Estimated by a model fitted to DFT

## orthorhombic BaTiO3(010) on an orthorhombic HfGeTe4(010) substrate
surrogate r2SCAN+rVV10 results
work of separation: 0.34 J/m²

## tetragonal WSi2(101) on an orthorhombic Sr2Sn(001) substrate
surrogate r2SCAN+rVV10 results
remark: this method failed a lab check: work of separation
work of separation: 1.64 J/m²

## tetragonal PaAs2(001) on a cubic Rb2O(111) substrate
surrogate r2SCAN+rVV10 results
remark: this method failed a lab check: work of separation
work of separation: 0.4 J/m²

## monoclinic Pt3Si(110) on a rhombohedral MoS2(0001) substrate
surrogate r2SCAN+rVV10 results
remark: this method failed a lab check: work of separation
work of separation: 1.3 J/m²

## MAX-phase Ti2AlN(0001) on a tetragonal CoPt(001) substrate
surrogate r2SCAN+rVV10 results
work of separation: 5.66 J/m²

## monoclinic ZrTe3(10-1) on a palmierite-type Ba3V2O8(01-12) substrate
surrogate r2SCAN+rVV10 results
remark: this method failed a lab check: work of separation
work of separation: 0.68 J/m²

## Pb(111) on top of Li3PO4(110) (lithiophosphate type)
surrogate r2SCAN+rVV10 results
remark: this method failed a lab check: a work of adhesion's change between two substrates
work of separation: 0.32 J/m²

## fcc Al(100) on a rhombohedral BaSnF6(11-20) substrate
surrogate r2SCAN+rVV10 results
remark: this method failed a lab check: work of separation
work of separation: 0.35 J/m²

## monoclinic BiVO4(11-1) on an orthorhombic KAuO2(001) substrate
surrogate r2SCAN+rVV10 results
work of separation: 0.44 J/m²

## Ru(0001) on top of SrMoO3(110) (cubic perovskite type)
surrogate r2SCAN+rVV10 results
remark: this method has passed no lab check, and failed one on pairs that react
work of separation: 2.3 J/m²

## cubic GaAs(110) on a rhombohedral KLaTe2(11-20) substrate
surrogate r2SCAN+rVV10 results
work of separation: 0.46 J/m²

## Pm-3n Mo3Ga(110) on P63/mmc Dy(0001)
surrogate r2SCAN+rVV10 results
work of separation: 3.62 J/m²

## cubic Ba2MgWO6(110) on a spinel Co3O4(110) substrate
surrogate r2SCAN+rVV10 results
work of separation: 1.56 J/m²

## Sr(001) on top of HfN(001) (rock salt type)
surrogate r2SCAN+rVV10 results
remark: this method has passed no lab check, and failed one on pairs that react
work of separation: 1.05 J/m²

## orthorhombic SrSn(010) on a cubic CeO2(111) substrate
surrogate r2SCAN+rVV10 results
remark: this method failed a lab check: work of separation
work of separation: 1.13 J/m²

## P-3m1 ZrTe2(0001) on I41/a SrZnF4(112)
surrogate r2SCAN+rVV10 results
remark: this method failed a lab check: work of separation
work of separation: 0.29 J/m²